# Learned estimates of DFT results for materials that may not exist (not first-principles results)

With ML-r2SCAN shifted to the HSE06 gap, we obtain for ordered Cd0.75Mg0.25O (Pmn2_1, no. 31) a lowest photon energy with direct absorption coefficient α_dir ≥ 1 μm⁻¹ of 1.84 eV.
With ML-r2SCAN+rVV10 shifted to the HSE06 gap, we obtain for CrAs3S6 (P2_1/m, no. 11) a lowest photon energy with direct absorption coefficient α_dir ≥ 1 μm⁻¹ of 1.39 eV.
With ML-r2SCAN shifted to the HSE06 gap, we obtain for SrAu2(SO4)4 (P-1, no. 2) a lowest photon energy with direct absorption coefficient α_dir ≥ 1 μm⁻¹ of 3.68 eV.
With ML-r2SCAN shifted to the HSE06 gap, we obtain for Pb12O17 (P1, no. 1) a lowest photon energy with direct absorption coefficient α_dir ≥ 1 μm⁻¹ of 2.17 eV.
Calculations on C15H13ClN2O3 (P-1, no. 2) with ML-r2SCAN+rVV10 shifted to the HSE06 gap yield a lowest photon energy with direct absorption coefficient α_dir ≥ 1 μm⁻¹ of 3.32 eV.
Calculations on Cs4CaF6 (C2, no. 5) with ML-r2SCAN+rVV10 shifted to the HSE06 gap yield a lowest photon energy with direct absorption coefficient α_dir ≥ 1 μm⁻¹ of 7.75 eV.
With ML-r2SCAN+U shifted to the HSE06 gap, we obtain for MgAg2CoF8 (P1, no. 1) a lowest photon energy with direct absorption coefficient α_dir ≥ 1 μm⁻¹ of 1.70 eV.
With ML-r2SCAN shifted to the HSE06 gap, we obtain for K3LaBi2O6 (P-3m1, no. 164) a lowest photon energy with direct absorption coefficient α_dir ≥ 1 μm⁻¹ of 4.38 eV.